README: all listed values are machine-learned estimates of what the stated method would give and should not be cited as calculations or measurements. Some random noise has been added.

The value we adopt for the ML-r2SCAN minimum segregation energy (interface minus semiconductor interior, at the most favourable site) of the In-on-Ge substitution at the boundary between Ge(111) and a film of WGe2 (MoSi2 type) (remark: an idealized interface) is -0.5 eV.
The entry for the amorphous HfO2/Si3Ge(001) heterointerface hosting one Zn atom in an interstitial position (remark: an idealized interface; a learned potential made the glass) records the ML-r2SCAN dopant segregation energy (positive if the dopant prefers the semiconductor interior to every interface site) as -1.9 eV.
If you need the interfacial dopant segregation energy for the Se_Si substitutional defect at the interface that Si(111) forms with La4Rh3 (remark: an idealized interface), ML-r2SCAN gives -2.61 eV.
[ML-r2SCAN] The segregation energy (dopant energy at the best interface site minus that inside the semiconductor) for the Co_i defect at the buried interface of Re (hcp)-covered SiGe(110) (remark: an idealized interface) is -2.34 eV.
According to ML-r2SCAN, the segregation energy (best interface site versus semiconductor bulk, negative values favour pile-up) for Zn at a site normally held by Si at an interface site in the Yb (fcc)/SiGe(110) stack (remark: an idealized interface) equals -1.5 eV.
System: one Ru atom in an interstitial position at an interface site in the TiNiGa (relaxed from COD 1522447)/Ge(110) stack (remark: an idealized interface); functional: ML-r2SCAN; dopant segregation energy: -2.57 eV.
For the segregation energy (best interface site versus semiconductor bulk, negative values favour pile-up) of Sn occupying one Si site sitting between the Y film and the SiGe(001) surface (remark: an idealized interface), ML-r2SCAN yields -0.37 eV.
For an extra Ag atom between lattice sites at the Er5Si3 (Mn5Si3 type)/Si(001) interface (remark: an idealized interface), the best-site segregation energy expected from ML-r2SCAN is -2.88 eV.
For the interface segregation energy (referenced to the dopant inside the semiconductor, negative if the best interface site attracts it) for one Au atom in an interstitial position in the interfacial region of amorphous HfO2/Ge(001) (remark: an idealized interface; a learned potential made the glass), the ML-r2SCAN value is -2.1 eV.
